Output of a DFT surrogate for possibly hypothetical materials

WBa3O6 (P-1, No. 2) by ML-r²SCAN+U shifted to the HSE06 gap → estimated onset above band gap 0.376 eV
Zn2CeBa2As4 (C2/m, No. 12) by ML-r²SCAN+rVV10 shifted to the HSE06 gap → estimated onset above band gap 0.262 eV